Machine-learning estimates, not calculations

polar orthorhombic HfO2 (Pca21), single Ti atom replacing Hf next to a single Mo atom replacing Hf by estimated HSE06 -> stabilization energy of the pair in Mo_Hf(+2) + Ti_Hf(+1) → Mo_Hf–Ti_Hf(+3) -0.02 eV
SnO (P4/nmm), Bi migration by the interstitial mechanism, tetragonal, charge +1 by ML-predicted HSE06 -> long-range migration barrier 0.79 eV
cubic zinc sulfide, complex of Y replacing Zn and a vanadium interstitial by ML-predicted HSE06 -> binding energy for (Y$_{\mathrm{Zn}}$-vanadium$_{\mathrm{i}}$)$^{•••}$ formed from Y$_{\mathrm{Zn}}^{•}$ + vanadium$_{\mathrm{i}}^{••}$ (energy cost of separating the pair) -0.67 eV
4H-SiC, nearest-neighbor pair of a vacant carbon site and a P_C substitution by ML-HSE06 -> reaction energy gain for P_C(+1) + v_C(-2) → P_C–v_C(-1) 1.9 eV
bixbyite In2O3, B_In-Sr_In complex by surrogate HSE06 -> binding energy with pair and constituents neutral 1.12 eV
ZrO2 (P21/c), Lu_i(+3), monoclinic by ML-estimated HSE06 -> long-range migration barrier 2.18 eV
Si-I, nearest-neighbor pair of an As atom occupying a Si site and an Ag_Si substitution by ML-predicted HSE06 -> binding energy evaluated at mid-gap 0.84 eV
ceria (CeO2) (Fm-3m), Ta_Ce substitutional defect and a single Ni atom replacing Ce side by side by estimated HSE06 -> binding energy (positive if they attract) (Ni_Ce(-2) + Ta_Ce(0) → Ni_Ce–Ta_Ce(-2)) 0.54 eV